Values estimated by a neural network for known or invented materials (not calculations):

With ML-r2SCAN+rVV10 shifted to the HSE06 gap, we obtain for KGe3TeP2 in Pmc2_1, No. 26 an estimated absorption onset energy minus bandgap of 0.27 eV. With ML-r2SCAN shifted to the HSE06 gap with spin–orbit coupling, we obtain for Pb2Cd2Rb3Na in Pm, No. 6 an estimated absorption onset energy minus bandgap of 0.27 eV. Calculations on MnCaKBr5 in C2/c, No. 15 with ML-r2SCAN+U+rVV10 shifted to the HSE06 gap yield an estimated absorption onset energy minus bandgap of 0.15 eV. Calculations on LiH2PO4 in P2_1, No. 4 with ML-r2SCAN shifted to the HSE06 gap yield an estimated absorption onset energy minus bandgap of 0.88 eV. With ML-r2SCAN shifted to the HSE06 gap, we obtain for Ra2CaAl2O6 in C2/m, No. 12 an estimated absorption onset energy minus bandgap of 0.52 eV. Calculations on IrSbS in Pca21 with ML-r2SCAN shifted to the HSE06 gap yield an estimated absorption onset energy minus bandgap of 0.47 eV. With ML-r2SCAN shifted to the HSE06 gap with spin–orbit coupling, we obtain for AgLiCl2 in P3m1, No. 156 an estimated absorption onset energy minus bandgap of 0.16 eV. Calculations on GeTe2O6 in P2_1, No. 4 with ML-r2SCAN shifted to the HSE06 gap yield an estimated absorption onset energy minus bandgap of 0.09 eV. Calculations on Rb2YNb5O15 in Cmmm with ML-r2SCAN shifted to the HSE06 gap yield an estimated absorption onset energy minus bandgap of 0.63 eV. Calculations on Sr2EuGd6O12 in R-3 with ML-r2SCAN shifted to the HSE06 gap yield an estimated absorption onset energy minus bandgap of 0.15 eV. With ML-r2SCAN shifted to the HSE06 gap, we obtain for ZnLa2SrS5 in I4/mcm, No. 140 an estimated absorption onset energy minus bandgap of 0.71 eV. With ML-r2SCAN+rVV10 shifted to the HSE06 gap, we obtain for C14H11GdN2O11 in P-1, No. 2 an estimated absorption onset energy minus bandgap of 0.07 eV. With ML-r2SCAN shifted to the HSE06 gap, we obtain for Nb2SrBaO7 in Pm, No. 6 an estimated absorption onset energy minus bandgap of 0.77 eV. Calculations on Ag24TeS7F8 in R3, No. 146 with ML-r2SCAN shifted to the HSE06 gap yield an estimated absorption onset energy minus bandgap of 0.15 eV. With ML-r2SCAN shifted to the HSE06 gap, we obtain for IrZnSc2Ba3O10 in P-3m1, No. 164 an estimated absorption onset energy minus bandgap of 0.13 eV. Calculations on Bi3TeS9B in P6_3, No. 173 with ML-r2SCAN shifted to the HSE06 gap yield an estimated absorption onset energy minus bandgap of 0.16 eV. With ML-r2SCAN shifted to the HSE06 gap, we obtain for BaMgSi26Ge7 in Pnma an estimated absorption onset energy minus bandgap of 0.64 eV. Calculations on CuMg2EuGe2TeO12 in P-31c, No. 163 with ML-r2SCAN shifted to the HSE06 gap yield an estimated absorption onset energy minus bandgap of 0.03 eV. Calculations on CCo3N8 in P21 with ML-r2SCAN+U shifted to the HSE06 gap yield an estimated absorption onset energy minus bandgap of 0.14 eV. Calculations on V2K3Cs3Cl4F12 in C2/m, No. 12 with ML-r2SCAN+U shifted to the HSE06 gap yield an estimated absorption onset energy minus bandgap of 0.06 eV. Calculations on Cd2O(SeO4) in C2/c with ML-r2SCAN shifted to the HSE06 gap yield an estimated absorption onset energy minus bandgap of 0.55 eV. With ML-r2SCAN shifted to the HSE06 gap, we obtain for CaMg3(P2O7)2 in Fdd2 an estimated absorption onset energy minus bandgap of 0.74 eV. Calculations on YK2IO6 in Fm-3m, No. 225 with ML-r2SCAN shifted to the HSE06 gap yield an estimated absorption onset energy minus bandgap of 1.11 eV. With ML-r2SCAN shifted to the HSE06 gap, we obtain for Mo3Ag2Te3O16 in C2, No. 5 an estimated absorption onset energy minus bandgap of 0.08 eV. Calculations on Fr4SnI6 in R-3m with ML-r2SCAN+rVV10 shifted to the HSE06 gap yield an estimated absorption onset energy minus bandgap of 0.09 eV. Calculations on AlPoBr in Pnnm, No. 58 with ML-r2SCAN shifted to the HSE06 gap with spin–orbit coupling yield an estimated absorption onset energy minus bandgap of 0.10 eV. With ML-r2SCAN shifted to the HSE06 gap, we obtain for In3Ce4LaO14 in R-3m, No. 166 an estimated absorption onset energy minus bandgap of 0.15 eV. Calculations on Y3Ac3Sb2O14 in P-3, No. 147 with ML-r2SCAN shifted to the HSE06 gap yield an estimated absorption onset energy minus bandgap of 0.35 eV. Calculations on FB12C2 in Cm, No. 8 with ML-r2SCAN shifted to the HSE06 gap yield an estimated absorption onset energy minus bandgap of 0.34 eV. Calculations on In2H2BrCl3 in P3m1, No. 156 with ML-r2SCAN+rVV10 shifted to the HSE06 gap yield an estimated absorption onset energy minus bandgap of 0.14 eV. With ML-r2SCAN shifted to the HSE06 gap, we obtain for LiLuF4 in P21/c an estimated absorption onset energy minus bandgap of 0.18 eV. Calculations on Ba3SiO in Pnma with ML-r2SCAN+rVV10 shifted to the HSE06 gap yield an estimated absorption onset energy minus bandgap of 0.07 eV.